Estimated by a model fitted to DFT

ML-r2SCAN gives interstitial tin diffusion in ordered zinc-blende Si0.5Ge0.5 (charge state +1) a migration barrier of 1.37 eV. ML-predicted HSE06 predicts that the Ca_Al–Sn_Al center in AlN has a complex binding energy (positive means attraction) for Fermi energy at the valence band edge of -0.2 eV. ML-HSE06 predicts that Ti on Si's site next to Zr on Si's site in β-Si3N4 in P63/m (remark: shallow levels aren't counted) has a (2−/3−) defect level above the top of the valence band of 5.52 eV. estimated HSE06 predicts that Ag on Si's site next to interstitial Mn in diamond cubic Si in Fd-3m has a complex binding energy (positive means attraction) for Ag_Si[−] + Mn_i[0] ⇌ (Ag_Si–Mn_i)[−] of 1.85 eV. ML-HSE06 gives the Lu_Hf–Ni_Hf center in ferroelectric orthorhombic HfO2 a complex binding energy (positive means attraction) for Fermi energy at the conduction band edge of -0.28 eV. ML-estimated HSE06 gives Fe on Al's site next to interstitial Li in α-Al2O3 in R-3c (remark: shallow levels aren't counted) a (+/0) defect level above the top of the valence band of 3.53 eV. ML-HSE06 gives the C_O–Si_Ti center in rutile TiO2 a complex binding energy (positive means attraction) for C_O[2−] + Si_Ti[0] ⇌ (C_O–Si_Ti)[2−] of 0.19 eV. surrogate HSE06 predicts that interstitial chromium diffusion in GaN (charge state +4) has a migration barrier of 1.95 eV.